Values estimated by a neural network for possibly hypothetical materials.

With ML-r²SCAN+rVV10, we obtain for ZnS2O6F2 [P-3, trigonal] (evaluated at temperature T = 300 K) a coherences' conductivity κC as a percentage of total lattice thermal conductivity of 15.8. With ML-r²SCAN, we obtain for Be5Te3Se2 [I-4m2] (at 300 K) a coherences' conductivity κC as a percentage of total lattice thermal conductivity of 0.5.